Formula; Functional; Remark; Result
4H-SiC covered by amorphous Mg₂Sc₂O₅; ML-r2SCAN with hybrid band edges; "a learned potential made the glass; this method failed a lab check"; CBO (Mg₂Sc₂O₅ relative to 4H-SiC) 0.46 eV
1L-WSe₂ covered by amorphous Al₀.₈Hf₀.₂O₁.₆; ML-r2SCAN with hybrid band edges; "a learned potential made the glass; this method failed a lab check"; CBO (Al₀.₈Hf₀.₂O₁.₆ relative to WSe₂) 1.51 eV
Ge covered by amorphous Si₂Tb₂O₇; ML-r2SCAN with hybrid band edges; "a learned potential made the glass; this method failed a lab check; 4f levels left out"; CBO (Si₂Tb₂O₇ relative to Ge) 3.44 eV
GaN covered by amorphous Sc₀.₉Hf₀.₁O₁.₅₅; ML-r2SCAN with hybrid band edges; "a learned potential made the glass; this method failed a lab check"; CBO (Sc₀.₉Hf₀.₁O₁.₅₅ relative to GaN) 1.70 eV